Estimated by a model fitted to DFT

We ran estimated HSE06 on the nearest-neighbour configuration of In substituting for Ga and the F-on-As substitution in zinc-blende GaAs (F-43m) and found that its binding energy (Fermi level at mid-gap) is 0.46 eV.